Every entry in this file is a machine-learned estimate of what the listed functional would return, not a calculated or measured result. Some random noise has been added.

Modelling Sb on Si's site next to interstitial Cr in diamond cubic Si (Fd-3m) with surrogate hybrid DFT (HSE06), one finds that the binding energy (positive if they attract) (between neutral defects) is 0.14 eV.
Using surrogate hybrid DFT (HSE06), we find that the binding energy Eb (neutral defects, isolated defects minus complex) for Pd on Si's site next to Zn on Si's site in diamond cubic Si (Fd-3m) is 1.05 eV.
For a system consisting of Mn on Si's site next to interstitial Ag in zinc-blende SiGe (F-43m, an ordered alloy), the surrogate hybrid DFT (HSE06) binding energy of the complex (positive if bound) for neutral pair from neutral constituents is 1.6 eV.
For the complex binding energy (positive = bound) for neutral pair from neutral constituents of the Cr-Cr pair (Cr_i–Cr_i) in diamond cubic Si, surrogate hybrid DFT (HSE06) yields about 0.8 eV.
